{"formula": "Tl7Bi3O2", "sg": "#139", "case": "(101) surface", "xc": "ML-r²SCAN+rVV10", "vacuum work function [eV]": 3.80}
{"formula": "BaMn3In2O6Cl2", "sg": "#4", "xc": "ML-r2SCAN meta-GGA", "predicted band gap [eV]": 0.93}